formula  symmetry  system  method  remark  result
Ba2PdCuAl4  #38  -  ML-r2SCAN meta-GGA  -  localised surface plasmon Q factor (−ε1/ε2) for 633 nm light 0.17
K2NiF5  #1  -  ML-r2SCAN+U  -  longitudinal wave speed cL 4.23 km/s
fluorite-type calcium fluoride (111) with a gold(001) overlayer  -  -  ML-r2SCAN+rVV10  this method failed a lab check  work of adhesion (lesser of the work of separation and twice the metal surface energy) 0.411 J/m2
Ag7Al  #166  -  ML-r2SCAN meta-GGA  -  vibrational free energy at 100 K 15.0 meV per atom
K5CuSb2  R-3m  -  ML-r2SCAN+rVV10  -  estimated lowest direct energy gap with spin–orbit effects 1.34 eV
LaInNi3Ge3  #99  -  ML-r2SCAN meta-GGA  -  cohesive energy (E_coh) 4.46 eV/atom
Ba3SiSe5  #140  -  ML-r2SCAN+rVV10  -  DOS-weighted average phonon frequency ωav 136 cm⁻¹
Ni2FeNbO6  #146  -  ML-r2SCAN+U  -  highest LO phonon frequency at Γ 754 cm⁻¹
Sr3Pt3Ga8  #12  -  ML-r2SCAN meta-GGA  -  imaginary part of the dielectric function at 633 nm 23.0
BaZn6TeS4O2  #47  -  ML-DD-r2SCANH with spin-orbit coupling  -  Eg^dir − Eg (DD-r2SCANH) 0.002 eV
Rb2CsFeF6  #225  temperature: 300 K  ML-r2SCAN+U  -  50% thermal conductivity accumulation frequency 48.0 cm⁻¹
La2Ir3Al5  #72  -  ML-r2SCAN meta-GGA  -  reflectivity (450 nm) 44.0 %
InxGa1−xSb (x = 0.1875)–Al0.0625Ga0.9375As0.5P0.5 heterointerface on a (001) In0.75Al0.25As substrate  -  -  ML-HSE06 with spin–orbit coupling  -  estimated band gap Eg of Al0.0625Ga0.9375As0.5P0.5 0.621 eV
LaNb2Se6  #12  -  ML-r2SCAN meta-GGA  -  Poisson ratio (ν) 0.287
Ca2Ta2O7  #12  temperature: 300 K  ML-r2SCAN meta-GGA  -  median free path of the heat carriers 35.9 nm
USiO4  I41/amd  -  ML-r2SCAN+U  -  calculated density 7.26 g/cm^3